Output of a DFT surrogate for possibly hypothetical materials (not calculations):

Within ML-r²SCAN with HSE06 band edges, the Sr_Rb defect in RbPN₂ (#122) (remark: further charges may be stable) is found to have a trap level Et − Ev (+1/0) of 4.39 eV. Within ML-r²SCAN+rVV10 with HSE06 band edges, the Oᵢ defect in Cs₂Si₂Pd₂O₉ (#12) (remark: further charges may be stable) is found to have a trap level Et − Ev (+1/0) of 0.90 eV. Within ML-r²SCAN with HSE06 band edges, Zn on Cu's site in CuIn2PS2 (I-4m2) (remark: further charges may be stable) is found to have a trap level Et − Ev (+1/0) of 0.94 eV. Within ML-hybrid DFT (HSE06), the Hf_W defect in BaWS₄ (#142) (remark: further charges may be stable) is found to have a trap level Et − Ev (+1/0) of 0.65 eV. Within ML-DD-RSH-CAM, the Se_P defect in CdP₂ (#33) (remark: further charges may be stable) is found to have a trap level Et − Ev (+1/0) of 1.58 eV. The V_Os defect in Li₆OsO₆ (#148) was studied in ML-hybrid DFT (HSE06) (remark: further charges may be stable), where its trap level Et − Ev (+1/0) equals 0.80 eV. The Al_Zn defect in ZnSe (#186) was studied in ML-hybrid DFT (HSE06) (remark: further charges may be stable), where its trap level Et − Ev (+1/0) equals 2.46 eV. Cl on O's site in CdZn4O5 (I-4m2) was studied in ML-hybrid DFT (HSE06) (remark: further charges may be stable), where its trap level Et − Ev (+1/0) equals 1.85 eV.